At the ML-r2SCAN level, the (10-13) surface of LaCuAl in P63/mmc shows a surface energy of 1.0 J/m2.

At the ML-r2SCAN level, the (110) surface plane of Cu₇Se₄ in P4̄3m shows a surface energy of 0.4 J/m2.

At the ML-r2SCAN level, the (022̄1) surface plane of RuIr₂Zn₉ in R3̄m shows a surface energy of 1.3 J/m2.

At the ML-PBEsol level, the (202̄1) surface plane of HfCr₈CoGeB in P6̄2m shows a surface energy of 3.0 J/m2.

At the ML-r2SCAN level, the (130) surface of Hf3MgO in Cmcm shows a surface energy of 1.6 J/m2.

According to ML-r2SCAN, the (011) surface plane of Au₃Ga₂ in Pnma has a surface energy of 0.7 J/m2.

According to ML-r2SCAN+rVV10, the (202̄1) surface plane of Sr₃Ti₃NbMo₂Pd in P3̄m1 has a surface energy of 0.9 J/m2.

According to ML-r2SCAN, the (114) surface plane of TiPd₄Zr₃ in I4/mmm has a surface energy of 1.6 J/m2.

According to ML-r2SCAN, the (10-10) surface of AlSb in P63mc has a surface energy of 0.6 J/m2.

At the ML-r2SCAN level, the (112̄) surface plane of Sr₂CrSbO₆ in P2₁/c shows a surface energy of 1.4 J/m2.

According to ML-r2SCAN, the (001) surface of Zr3CoIr in C2/m has a surface energy of 1.8 J/m2.

At the ML-r2SCAN+rVV10 level, the (011) surface of CdIr2Se4 in P21 shows a surface energy of 0.9 J/m2.